Surrogate-model predictions

{"compound": "CaCN2(11-20) [R-3m]/AlGaAs2(100) [P-4m2] [zincblende (110)]", "method": "ML-r2SCAN+rVV10", "W_sep [J/m²]": 1.17}